# Surrogate-model predictions for materials that may not exist (not first-principles results)

ML-r2SCAN run on Ta4Rh4Ga3 (P3m1) finished: ε_2^inter(2 eV) = 24.9
ML-r2SCAN run on Ti4AuRh (P4/mmm) finished: ε_2^inter(2 eV) = 30.0
ML-r2SCAN run on NiVPt2 (P4/mmm) finished: ε_2^inter(2 eV) = 39.0
ML-r2SCAN+rVV10 run on Ni8Hf4Ca (C2/m) finished: ε_2^inter(2 eV) = 20.0
ML-r2SCAN run on Pd8NbMg2 (C2/m) finished: ε_2^inter(2 eV) = 30.0
ML-r2SCAN run on WNi4Pt3 (C2/m) finished: ε_2^inter(2 eV) = 35.8
ML-r2SCAN run on CrGa (P4/mmm) finished: ε_2^inter(2 eV) = 18.4
ML-r2SCAN run on Ir7CuGe2 (I4/mmm) finished: ε_2^inter(2 eV) = 26.4
ML-r2SCAN run on In4Y5 (P6_3/mcm) finished: ε_2^inter(2 eV) = 14.6
ML-r2SCAN run on Hf4TaGeWC2S5 (P2/m) finished: ε_2^inter(2 eV) = 10.8
ML-r2SCAN run on GaTi4C2 (R-3m) finished: ε_2^inter(2 eV) = 15.8
ML-r2SCAN run on AlCu5Ba (P-3) finished: ε_2^inter(2 eV) = 10.8
ML-r2SCAN run on Ti2InSe4 (Fd-3m) finished: ε_2^inter(2 eV) = 4.66
ML-r2SCAN run on MgMo3 (P21/m) finished: ε_2^inter(2 eV) = 31.1
ML-r2SCAN run on Ca8Al16CuIr3Au12 (P-1) finished: ε_2^inter(2 eV) = 12.9
ML-r2SCAN run on Ni4GeN (C2/c) finished: ε_2^inter(2 eV) = 17.7
ML-r2SCAN run on TmAsSe (Pnma) finished: ε_2^inter(2 eV) = 14.3
ML-r2SCAN run on Ca2ZrB (P-3m1) finished: ε_2^inter(2 eV) = 8.9
ML-r2SCAN run on Ta6Nb7P2Au2N8 (Cmcm) finished: ε_2^inter(2 eV) = 24.5
ML-r2SCAN run on LaSc6Zn12Cu5Sn (Cmmm) finished: ε_2^inter(2 eV) = 18.9
ML-r2SCAN run on Au6Ir2FeGa4Y2 (P2_1/m) finished: ε_2^inter(2 eV) = 18.3
ML-r2SCAN run on Zn2Ni3Ce (P6/mmm) finished: ε_2^inter(2 eV) = 18.6
ML-r2SCAN run on LiTb6Mg22 (Fm-3m) finished: ε_2^inter(2 eV) = 18.5
ML-r2SCAN run on Ir6ZrCu5 (Pna2_1) finished: ε_2^inter(2 eV) = 26.1